monoclinic SrP3 (strontium phosphide) [C2/m], point defect Si_{P}, defect formation energy minimized over growth conditions by ML-r2SCAN with HSE06 band edges (remark: further charges may be stable) → formation energy with Fermi level in mid gap 0.9 eV
monoclinic AgZnCoF6 (silver zinc cobalt fluoride) [Cc], (1 3 -3) face, from the bulk band edges by ML-r2SCAN+U → ionization energy 7.3 eV
tetragonal La5Si2Te [I4/mcm] by ML-r2SCAN → plasma energy in r2SCAN 1.8 eV
AlAs1−xPx (x = 0.1875)–Si1−xGex (x = 0.25) heterointerface, pseudomorphic on GaAs(001) by ML-HSE06 + spin-orbit coupling (remark: this method failed a lab check) → electron barrier from the first layer into the second -0.4 eV
amorphous Si0.8Ta0.2O2.1 gate dielectric on Si by ML-r2SCAN with hybrid band edges (remark: a learned potential made the glass; this method failed a lab check) → electron barrier 1.9 eV
LaY3Zr2O10 [Pbam], (211) surface by ML-r2SCAN → ionization energy 5.8 eV
tetragonal VO(AsO4) (vanadyl arsenate) [P4/n], (0 0 1) face, from the bulk band edges by ML-HSE06 → ionization energy 9.7 eV
tetragonal RbAg5Se3 (rubidium silver selenide) [P4/nbm] by ML-r2SCANh → energy of formation -0.4 eV/atom
silicon lanthanum zirconium oxynitride glass (La/(Si+La+Zr) = 0.2, Zr/(Si+La+Zr) = 0.11, N/(N+O) = 0.12) by ML-r2SCAN+rVV10 (remark: a learned potential made the glass) → formation energy -3.0 eV/atom
silicon boron titanium oxynitride glass (B/(Si+B+Ti) = 0.15, Ti/(Si+B+Ti) = 0.14, N/(N+O) = 0.17) by ML-r2SCAN with HSE06's shift (remark: a learned potential made the glass; this method failed a lab check) → predicted Tauc gap 4.1 eV
amorphous Al0.8Ge0.2O1.16N0.29 gate dielectric on GaAs by ML-r2SCAN with hybrid band edges (remark: a learned potential made the glass; this method failed a lab check) → electron barrier 1.5 eV
film of crystalline Mo3AlN4 on amorphous SiO2 by ML-r2SCAN (remark: a learned potential made the glass; this method failed a lab check) → effective work function 3.6 eV
amorphous Ge16Sb12As9Se63 by ML-r2SCAN+D3 (remark: a learned potential made the glass) → formation energy -0.2 eV/atom
triclinic BaHfTc4Te2Se9(0 0 1) surface [P-1] by ML-r2SCAN+rVV10 → ionization energy 3.4 eV
P63/mmc Cd(10-11) on P21/c Ba2TiO4(10-1) by ML-r2SCAN+rVV10 with HSE06 band edges (remark: this method failed a lab check) → electron barrier 2.1 eV
Au with Ru in solid solution (650 K) by ML-r2SCAN → free energy of segregation to grain boundaries -0.1 eV
monoclinic SbAsO3 [P2_1] by ML-HSE06 → predicted band gap 4.4 eV
triclinic SrPdF4 (strontium palladium fluoride) [P-1] by ML-r2SCAN → energy of formation -2.8 eV/atom
B(11-20) (R-3m) on a PtP2(100) (Pa-3) substrate, coincidence cell 4 by ML-r2SCAN+rVV10 (remark: this method failed a lab check) → work of separation 2.7 J/m²
Sr6ThO8 [Fm-3m] by ML-HSE06 → predicted band gap 5.0 eV
tetragonal Ba3Lu2O6 (barium lutetium oxide) [I4/mmm], point defect K_{Ba} by ML-DD-RSH-CAM (remark: further charges may be stable) → transition level above valence band (+1/0) 1.0 eV
Sr2Zn12Ga7 [P-6], neutral Ga vacancy, Ga-rich by ML-r2SCAN → defect formation energy 0.6 eV
monoclinic BiGeSe [C2/m] by ML-HSE06 → predicted band gap 0.0 eV
monoclinic LuTiO3Br [C2/m] by ML-HSE06 → predicted band gap 4.3 eV